ML-DFT-r2SCAN gives the Mo8P5/ZnO(000-1) contact an interface energy of 1.0 J/m².
ML-DFT-r2SCAN predicts that Sc on ZnTe(110) has an interface energy of -1.4 J/m².
ML-DFT-r2SCAN gives the HfNi2Ga/Si(111) contact, with segregated B an interface energy of 0.2 J/m².
ML-DFT-r2SCAN predicts that the PtZn/In2AsP(001) contact has an interface energy of 0.8 J/m².
ML-DFT-r2SCAN gives the ZrRu/F-terminated diamond(110) contact an interface energy of -3.9 J/m².
ML-DFT-r2SCAN gives the Ti2N/AlP(001) contact an interface energy of 1.1 J/m².
ML-DFT-r2SCAN predicts that the ZrZn/InAlP2(110) contact has an interface energy of -0.3 J/m².
ML-DFT-r2SCAN gives the ScAl3/InGaP2(001) contact an interface energy of 0.2 J/m².
ML-DFT-r2SCAN gives the HfAl3/6H-SiC(000-1) contact an interface energy of 1.8 J/m².
ML-DFT-r2SCAN gives the Mo2C/ZnO(0001) contact an interface energy of 0.3 J/m².
ML-DFT-r2SCAN gives Yb3Ge5 on α-Ga2O3(0001) an interface energy of -2.7 J/m².
ML-DFT-r2SCAN gives the RhGa/AlAs(001) contact an interface energy of 0.9 J/m².
ML-DFT-r2SCAN gives the NbSi2/InAlAs2(110) contact an interface energy of 1.5 J/m².
ML-DFT-r2SCAN predicts that the Hf2Cu/AlGaAs2(110) contact has an interface energy of 0.2 J/m².
ML-DFT-r2SCAN predicts that the V2C/AlGaN2(10-10) contact has an interface energy of 1.8 J/m².
ML-DFT-r2SCAN gives the Pt3Sn/β-Ga2O3(001) contact an interface energy of 1.4 J/m².
ML-DFT-r2SCAN gives the Zr2Rh/β-Ga2O3(-201) contact an interface energy of -4.5 J/m².
ML-DFT-r2SCAN gives the HfGe2/CdZnTe2(001) contact an interface energy of 0.3 J/m².
ML-DFT-r2SCAN gives the ScPd2Ga/AlGaN2(0001) contact an interface energy of 0.7 J/m².
ML-DFT-r2SCAN predicts that the HfNi2Si2/Ge(100) contact has an interface energy of 1.2 J/m².
ML-DFT-r2SCAN gives the ScPd3/Ge(111) contact an interface energy of 0.3 J/m².
ML-DFT-r2SCAN gives AuPb2 on GaAs(001) an interface energy of 0.7 J/m².
ML-DFT-r2SCAN gives the Y5Sn3/InP(100) contact an interface energy of -1.1 J/m².
ML-DFT-r2SCAN gives MoNi3 on BeTe(001) an interface energy of 1.3 J/m².
ML-DFT-r2SCAN gives the Ta/Ga2AsP(001) contact an interface energy of 0.1 J/m².
ML-DFT-r2SCAN gives the PdCoO2/CdZnTe2(001) contact an interface energy of -1.4 J/m².
ML-DFT-r2SCAN gives the HfB2/GaSb(110) contact an interface energy of 2.0 J/m².
ML-DFT-r2SCAN predicts that Ca5Ge3 on Si(110) has an interface energy of 0.4 J/m².
ML-DFT-r2SCAN predicts that the TiZn2/3C-SiC(100) contact has an interface energy of 1.7 J/m².
ML-DFT-r2SCAN gives the Hf2Si/In2AsP(110) contact an interface energy of 0.5 J/m².
ML-DFT-r2SCAN gives Ho on InP(110) an interface energy of -3.8 J/m².
ML-DFT-r2SCAN predicts that FeCo2Ga on BAs(110) has an interface energy of 2.3 J/m².